# Values estimated by a neural network for real and hypothetical materials (not simulated directly)

## Hf6Nb2AlGa3 (space group P4mm)
ML-r2SCAN results
G: 55 GPa

## a-AlO1.39N0.07
ML-r²SCAN with HSE06's shift results
remark: a learned potential made the glass; this method failed a lab check
predicted Tauc-plot optical bandgap: 5.3 eV

## Mg9Al4Ga2Te18 (space group Cm)
ML-r2SCAN results
effective mass of holes: 1.1 mₑ

## bilayer V3Se4
ML-r²SCAN+rVV10 results
remark: this method failed a lab check
work of separation W_sep: 0.35 J/m^2

## Na2EuTa5O15 (space group Pbam)
ML-HSE06 results
predicted energy gap: 3.0 eV

## Y-doped Pt at 400 K
ML-r2SCAN results
intergranular segregation free energy: -0.8 eV

## NaF (100) covered by Nb2B3 (010)
ML-r²SCAN+rVV10 with HSE06 band edges results
remark: this method failed a lab check
Schottky barrier Φn: 1.4 eV

## ordered Cd0.2Zn0.8Te0.8Se0.2 (space group Imm2), N_Se center, in the growth that favours it most
ML-r²SCAN+rVV10 with HSE06 band edges results
remark: further charges may be stable
formation energy for EF in the middle of the band gap: 1.5 eV

## amorphous Y69Zr31 oxynitride with 5% N
ML-r²SCAN+rVV10 results
remark: a learned potential made the glass
density ρ: 5.2 g/cm3

## Cs3Nd3HfO8 (0001) surface (space group P6_3/m)
ML-r2SCAN results
remark: 4f levels left out
valence band maximum below the vacuum level: 2.2 eV

## Pd-doped Ir at 900 K
ML-r2SCAN results
intergranular segregation free energy: -0.3 eV

## CuAl on top of Si (100), with segregated Ba
ML-r²SCAN with HSE06 band edges results
remark: this method failed a lab check
Schottky barrier Φn: 0.3 eV

## amorphous Er0.8Si0.2O0.64N0.64 deposited on InGaAs2
ML-r²SCAN with hybrid band edges results
remark: a learned potential made the glass; this method failed a lab check; 4f levels left out
electron barrier height: 2.1 eV

## Pm-3m YZn(110) on I-42d CuGaS2(101), fit 2
ML-r²SCAN+rVV10 results
remark: this method failed a lab check
W_sep: 2.0 J/m^2

## MnFeV4O12 (space group C2), neutral Va_Fe center, Fe-rich
ML-r²SCAN+U results
energy of formation: 3.1 eV

## Sr2YScGa2Te4S4 (space group P1)
ML-r2SCAN results
formation energy from the elements: -1.6 eV per atom